compound  symmetry  system  method  remark  result
O6 Sb1 Sn1 V1  #163  -  ML-r²SCAN+U  -  mh* 7 m_e
Cr5 Mo1 O24 Sc4  #1  -  ML-r²SCAN+rVV10  -  shear modulus of elasticity 23 GPa
Y₂Au/GaN(10-10) Schottky contact  -  -  ML-r²SCAN with HSE06 band edges  this method failed a lab check  Schottky barrier Φn 0.9 eV
Co4 Cu1 Ni3  #229  -  ML-r2SCAN  -  intrinsic resistivity at 300 K 3.0 μΩ·cm
Bi6ZrO8(AsO4)2  C2  Nb on Zr's site  ML-HSE06  further charges may be stable  (0/1-) level relative to the valence band maximum 3.5 eV
Ir2P on 4H-SiC(000-1)  -  -  ML-r²SCAN with HSE06 band edges  this method failed a lab check  Schottky barrier Φn 1.1 eV
Ca1 Cu4 La1(121) slab  #44  -  ML-r2SCAN  -  surface energy γ 0.9 J/m^2
RuAl/ZnTe(001) Schottky contact  -  -  ML-r2SCAN  -  γ_int 1.1 J/m^2
VTe₂/single-layer WSi₂N₄ junction  -  -  ML-r²SCAN+rVV10 with HSE06 band edges  this method failed a lab check  Schottky barrier Φn 1.8 eV
non-crystalline Ti₅₆N₁₀H₃₄ (at.%, ρ = 1.639 g/cm³)  -  -  ML-r²SCAN+rVV10  a learned potential made the glass  modulus of elasticity in tension 105 GPa
a-Fe₄₅Ni₂₆B₁₅P₁₄ (at.%)  -  -  ML-r2SCAN  a learned potential made the glass; the modulus is about 15% above a fully relaxed glass's  modulus of elasticity in tension 150 GPa
Al1 Ba2 Ge1 Nb3 O13  #225  -  ML-r2SCAN  -  shear modulus of elasticity 111 GPa
LaHBr₂ bilayer  -  -  ML-r²SCAN+rVV10  this method failed a lab check  interlayer separation energy 0.21 J/m^2
antifluorite Na₂Te(111) with a cubic PbS(100) overlayer  -  -  ML-r²SCAN+rVV10  this method failed a lab check  work of interfacial separation 0.4 J/m^2
Li2 N1 Ni1  #191  -  ML-r2SCAN  without LO-TO splitting  ω_max(Γ) 948 1/cm
Hf1 La1 N3 Ta1  #10  -  ML-r2SCAN  -  B0 228 GPa